Rough figures, taken from calculations and perturbed at random

{"compound": "2H-WS2", "space_group": "P6_3/mmc, no. 194", "system": "sulfur–tungsten divacancy", "method": "approximate HSE06", "remark": "a lower state of v_S–v_W(-1) may be missing", "transition level above valence band (0/-1) [eV]": 0.1}
{"compound": "bixbyite In2O3", "space_group": "Ia-3, no. 206", "system": "complex of a N-for-O substitution and interstitial H", "method": "approximate HSE06", "remark": "N_O–H_i(+4) may not be converged", "transition level above valence band (+4/+3) [eV]": 0.95}
{"compound": "Ge-I", "system": "complex of Si at a substitutional site and interstitial F", "method": "approximate HSE06", "transition level above valence band (+1/-1) [eV]": 0.44}
{"compound": "zinc blende ZnS", "system": "complex of an Al-for-Zn substitution and a S vacancy defect", "method": "approximate HSE06", "transition level above valence band (+3/+1) [eV]": 1.02}
{"compound": "zinc-blende InP", "space_group": "F-43m", "system": "Mg on In's site next to a vacancy of P", "method": "approximate HSE06", "remark": "at or just beyond a band edge in HSE06", "transition level above valence band (0/-1) [eV]": 1.25}
{"compound": "diamond cubic Si", "space_group": "Fd-3m", "system": "Sn on Si's site next to interstitial H", "method": "approximate HSE06", "transition level above valence band (+1/-1) [eV]": 0.84}
{"compound": "h-BN", "space_group": "P63/mmc", "system": "N on B's site next to a vacancy of B", "method": "approximate HSE06", "transition level above valence band (0/-1) [eV]": 3.18}
{"compound": "monoclinic ZrO2", "space_group": "P21/c", "system": "Mg on Zr's site next to N on O's site", "method": "approximate HSE06", "transition level above valence band (+2/+1) [eV]": 2.48}
{"compound": "4H-SiC", "system": "complex of Si on the C site and interstitial N", "method": "approximate HSE06", "remark": "Si_C–N_i(+3) can rearrange into a lower defect; Si_C–N_i can rearrange into a lower defect", "transition level above valence band (+3/+1) [eV]": 0.91}
{"compound": "wurtzite GaN", "system": "complex of a Li-for-Ga substitution and a S-for-N substitution", "method": "approximate HSE06", "transition level above valence band (0/-1) [eV]": 0.6}
{"compound": "zinc blende AlAs", "system": "complex of a C-for-As substitution and an Al vacancy defect", "method": "approximate HSE06", "remark": "C_As–v_Al can rearrange into a lower defect", "transition level above valence band (-2/-3) [eV]": 1.15}
{"compound": "monoclinic HfO2", "system": "complex of a C-for-O substitution and a F-for-O substitution", "method": "approximate HSE06", "transition level above valence band (+4/+2) [eV]": 2.94}
{"compound": "sapphire (Al2O3)", "system": "complex of a Si-for-Al substitution and a Zr-for-Al substitution", "method": "approximate HSE06", "transition level above valence band (+2/0) [eV]": 5.1}
{"compound": "wurtzite AlN", "space_group": "P63mc", "system": "Li on Al's site next to Ti on Al's site", "method": "approximate HSE06", "transition level above valence band (0/-1) [eV]": 1.49}
{"compound": "monoclinic Ga2O3", "system": "complex of a F-for-O substitution and a Li-for-Ga substitution", "method": "approximate HSE06", "transition level above valence band (0/-1) [eV]": 1.64}
{"compound": "zinc-blende SiGe", "space_group": "F-43m", "system": "interstitial F, an ordered alloy", "method": "approximate HSE06", "remark": "F_i(+1) can rearrange into a lower defect; F_i can rearrange into a lower defect", "transition level above valence band (+1/-1) [eV]": -0.2}
{"compound": "2H-MoS2", "space_group": "P63/mmc", "system": "C on S's site next to Ti on Mo's site", "method": "approximate HSE06", "transition level above valence band (0/-1) [eV]": 0.24}
{"compound": "wurtzite ZnO", "system": "complex of a F-for-O substitution and a N-for-O substitution", "method": "approximate HSE06", "remark": "F_O–N_O(+5) has rearranged away from the named sites; F_O–N_O(+5) may not be converged", "transition level above valence band (+5/+1) [eV]": 0.12}
{"compound": "rutile SnO2", "space_group": "P42/mnm", "system": "vacancy of O next to interstitial H", "method": "approximate HSE06", "remark": "the atom fills the vacancy", "transition level above valence band (+3/+1) [eV]": 2.03}
{"compound": "β-Si3N4", "space_group": "P63/m", "system": "C on Si's site next to a vacancy of Si", "method": "approximate HSE06", "remark": "the host may rearrange around C_Si–v_Si(-1); the host may rearrange around C_Si–v_Si(-2); C_Si–v_Si can rearrange into a lower defect", "transition level above valence band (-1/-2) [eV]": 2.39}
{"compound": "alpha-quartz GeO2", "system": "complex of a Si-for-Ge substitution and a Ge vacancy defect", "method": "approximate HSE06", "remark": "the host may rearrange around Si_Ge–v_Ge(-2); Si_Ge–v_Ge(-4) may not be converged; Si_Ge–v_Ge can rearrange into a lower defect", "transition level above valence band (-2/-4) [eV]": 4.79}
{"compound": "HfZrO4", "space_group": "Pc, no. 7", "system": "complex of a W-for-Hf substitution and an Y-for-Zr substitution, alloy with ordered site occupancy", "method": "approximate HSE06", "transition level above valence band (+1/0) [eV]": 3.08}
{"compound": "α-quartz SiO2", "space_group": "P3_221, no. 154", "system": "complex of a Mg-for-Si substitution and interstitial F", "method": "approximate HSE06", "remark": "Mg_Si–F_i(+1) can rearrange into a lower defect; the host may rearrange around Mg_Si–F_i(+1); Mg_Si–F_i(0) can rearrange into a lower defect; Mg_Si–F_i can rearrange into a lower defect", "transition level above valence band (+1/0) [eV]": 1.57}
{"compound": "zircon (ZrSiO4)", "system": "complex of an Al-for-Si substitution and a P-for-Si substitution", "method": "approximate HSE06", "transition level above valence band (0/-2) [eV]": 5.83}